crystal & symmetry & case & theory & remark & result \\
\hline
Ti2HgCaO6 & #40 & - & ML-r²SCAN & - & modulus of elasticity in shear 66 GPa \\
Sn3W4Se10S3 & P1 & - & ML-r²SCAN+rVV10 & - & predicted band-gap energy 0.8 eV \\
film of largely disordered Ti3Sc on a-Al2O3 & - & - & ML-r²SCAN & a learned potential made the glass & work of separation W_sep without relaxation 4.7 J/m2 \\
AgNH3I & #11 & N vacancy (VN) & ML-DD-RSH-CAM & further charges may be stable & (+1/0) thermodynamic transition level above the valence band edge 1.8 eV \\
In5Al3Sr5Ge4(10-12) slab & #191 & - & ML-r²SCAN & - & work function Φ 3.5 eV \\
Zr4AgPd9Rh3 & P4/mmm & - & ML-r²SCAN & - & compression modulus 188 GPa \\
SnAlAsO4(011) slab & #1 & from the bulk band edges & ML-r²SCAN & - & VBM depth below vacuum 5.7 eV \\
amorphous Sr51Sb49 oxynitride with 23% N & - & - & ML-r²SCAN & a learned potential made the glass & energy of formation (E_form) -2.0 eV per atom \\
Fe(BrH3)2C2O4 & #15 & - & ML-r²SCAN+U+rVV10 & - & formation energy -0.8 eV per atom \\
cubic GeTe(100) with a Cs2O(10-14) overlayer & - & - & ML-r²SCAN+rVV10 & this method failed a lab check & work of separation per unit area 0.6 J/m2 \\
Ta2Sr2O7 & #12 & - & ML-r²SCAN & - & predicted band-gap energy 5.1 eV \\
BaLi8CdSiO10 & Pmm2 & (010) surface, from the bulk band edges & ML-HSE06 & - & VBM depth below vacuum 5.5 eV \\